1. Ag(001) on LaPO4(001) (monazite structure): ML-r²SCAN+rVV10 with HSE06 band edges electron injection barrier 3.07 eV
2. Sb(0001)/zabuyelite-type Li2CO3(001) interface: ML-r²SCAN+rVV10 with HSE06 band edges electron injection barrier 4.08 eV
3. CuPd(110)/valentinite-type Sb2O3(100) interface: ML-r²SCAN+rVV10 with HSE06 band edges electron injection barrier 1.40 eV
4. Pd(111) on YVO4(100) (zircon structure): ML-r²SCAN+rVV10 with HSE06 band edges electron injection barrier 0.81 eV
5. V(110)/Ga2O3(010) (β-gallia type) interface: ML-r²SCAN+rVV10 with HSE06 band edges electron injection barrier 0.40 eV
6. Ir(001) on WO3(001) (monoclinic tungsten trioxide structure): ML-r²SCAN+rVV10 with HSE06 band edges electron injection barrier 0.27 eV
7. Tl(0001)/GeO2(100) (rutile type) interface: ML-r²SCAN+rVV10 with HSE06 band edges electron injection barrier -0.32 eV
8. Au(111)/rhombohedral trifluoride-type AlF3(01−12) interface: ML-r²SCAN+rVV10 with HSE06 band edges electron injection barrier 2.30 eV
9. Nb(110)/β-NaFeO2-type LiGaO2(010) interface: ML-r²SCAN+rVV10 with HSE06 band edges electron injection barrier 0.90 eV
10. TiN(001)/lithium niobate-type LiTaO3(10−10) interface: ML-r²SCAN+rVV10 with HSE06 band edges electron injection barrier 0.69 eV
11. RuAl(110)/zircon-type ScPO4(100) interface: ML-r²SCAN+rVV10 with HSE06 band edges electron injection barrier 2.14 eV
12. CuAu(101)/SiO2(0001) (quartz type) interface: ML-r²SCAN+rVV10 with HSE06 band edges electron injection barrier 2.75 eV
13. AgMg(110)/rutile-type MgF2(110) interface: ML-r²SCAN+rVV10 with HSE06 band edges electron injection barrier 2.11 eV
14. Sn(100)/rock salt-type LiCl(001) interface: ML-r²SCAN+rVV10 with HSE06 band edges electron injection barrier 4.02 eV
15. K(110) on HfSiO4(100) (zircon structure): ML-r²SCAN+rVV10 with HSE06 band edges electron injection barrier 1.52 eV
16. Fe(110)/trigonal boria-type B2O3(01−11) interface: ML-r²SCAN+rVV10 with HSE06 band edges electron injection barrier 3.29 eV